Machine-learning estimates, not calculations

ML-estimated HSE06 run on 4H-SiC, 1NN complex of Cl at a site normally held by C with the O-on-C substitution (remark: shallow levels aren't counted) finished: transition level above valence band (+3/+2) = 1.92 eV
surrogate HSE06 run on diamond-cubic Ge in Fd-3m, Sb at a Ge site beside substitutional Au on the Ge sublattice (remark: shallow levels aren't counted) finished: ε(0/-1) referenced to the valence band edge = 0.4 eV
ML-predicted HSE06 run on cubic BN, one Lu atom in place of a host B atom directly beside a single Mg atom replacing B (remark: shallow levels aren't counted) finished: energy of the +1/0 transition above the valence band top = 0.73 eV
surrogate HSE06 run on HfO2 in Pca21, Mo on Hf's site next to Re on Hf's site (remark: shallow levels aren't counted) finished: (-3/-4) level measured from the valence band maximum = 5.4 eV